Surrogate-model predictions

Within estimated HSE06, the La_Hf substitutional defect in the first coordination shell of I on the O sublattice in baddeleyite-type HfO2 is found to have a pair binding energy at total charge +2 of 1.32 eV. Within ML-predicted HSE06, Mo on C's site next to a vacancy of C in 3C-SiC [F-43m] is found to have a defect-pair binding energy for Mo_C(0) + v_C(0) → Mo_C–v_C(0) of 2.44 eV.